Estimates for ideal, clean interfaces

- Zn(0001) grown on NbB(001): surrogate r²SCAN+rVV10 work of separation (WoS) 3.2 J m-2